Predictions of a model fitted to DFT for materials that may not exist (not simulated directly):

ML-r²SCAN+rVV10 gives Cl$_{6}$K$_{5}$Tl [C2/m, #12] a frequency of the highest longitudinal optical (LO) mode at the Γ point of 202 1/cm.